Task: estimate the ML-r2SCAN+rVV10 with HSE06 band edges result for monolayer BiOBr on RuO2(110) (remark: this method failed a lab check).
Answer: n-type Schottky barrier 0.31 eV

Task: estimate the ML-r2SCAN+rVV10 with HSE06 band edges result for single-layer α-In2Se3 (tetrahedral In down)/Sb(01-12) (remark: this method failed a lab check).
Answer: n-type Schottky barrier 0.35 eV

Q: What does ML-r2SCAN+rVV10 with HSE06 band edges give for single-layer α-In2Se3 (octahedral In down)/Cu(100) (remark: this method failed a lab check)?
A: The n-type Schottky barrier is -0.44 eV.

Q: What does ML-r2SCAN+rVV10 with HSE06 band edges give for single-layer SnSe2/TiSe2 (remark: this method failed a lab check)?
A: The n-type Schottky barrier is 0.40 eV.

Task: estimate the ML-r2SCAN+rVV10 with HSE06 band edges result for single-layer BiOCl/Mo(111) (remark: this method failed a lab check).
Answer: n-type Schottky barrier -0.55 eV

Q: What does ML-r2SCAN+rVV10 with HSE06 band edges give for single-layer ZrS2/Bi(0001) (remark: this method failed a lab check)?
A: The n-type Schottky barrier is 0.25 eV.

Task: estimate the ML-r2SCAN+rVV10 with HSE06 band edges result for single-layer MoSe2/AuAl2(111) (remark: this method failed a lab check).
Answer: n-type Schottky barrier 0.64 eV

Q: What does ML-r2SCAN+rVV10 with HSE06 band edges give for monolayer WS2 on ZrSiSe (remark: this method failed a lab check)?
A: The n-type Schottky barrier is 1.16 eV.

Task: estimate the ML-r2SCAN+rVV10 with HSE06 band edges result for single-layer PbI2/Ni(100) (remark: this method failed a lab check).
Answer: n-type Schottky barrier 1.00 eV

Task: estimate the ML-r2SCAN+rVV10 with HSE06 band edges result for single-layer antimonene/Td-WTe2 (remark: this method failed a lab check).
Answer: n-type Schottky barrier 1.32 eV

Q: What does ML-r2SCAN+rVV10 with HSE06 band edges give for single-layer Bi2Se3/Ti(0001) (remark: this method failed a lab check)?
A: The n-type Schottky barrier is -0.41 eV.

Q: What does ML-r2SCAN+rVV10 with HSE06 band edges give for monolayer Sb2Te3 on Pd(110) (remark: this method failed a lab check)?
A: The n-type Schottky barrier is 0.07 eV.

Q: What does ML-r2SCAN+rVV10 with HSE06 band edges give for single-layer Bi2Te3/Ta2Se (remark: this method failed a lab check)?
A: The n-type Schottky barrier is -0.73 eV.

Q: What does ML-r2SCAN+rVV10 with HSE06 band edges give for monolayer MoSSe (Se side down) on PdBi2 (remark: this method failed a lab check)?
A: The n-type Schottky barrier is 0.51 eV.

Q: What does ML-r2SCAN+rVV10 with HSE06 band edges give for monolayer ZrSe2 on TiN(110) (remark: this method failed a lab check)?
A: The n-type Schottky barrier is 0.21 eV.

Q: What does ML-r2SCAN+rVV10 with HSE06 band edges give for single-layer TiS3/ZrN(100) (remark: this method failed a lab check)?
A: The n-type Schottky barrier is 0.11 eV.